Estimated by a model fitted to DFT

We ran surrogate r2SCAN on W_i, q = 0 in AlAs (F-43m) (zinc-blende) and found that its migration barrier is 1.51 eV.
When interstitial vanadium diffusion in ordered zinc blende SiGe (doubly positive) is calculated with ML-r²SCAN, the migration barrier is 1.47 eV.
We ran ML-estimated r2SCAN on P_int in the 0 charge state in CdTe (zinc-blende) and found that its migration enthalpy is 0.57 eV.
When interstitial Mn atoms in charge state +1 in zinc-blende InP is calculated with estimated r2SCAN, the migration barrier is 0.71 eV.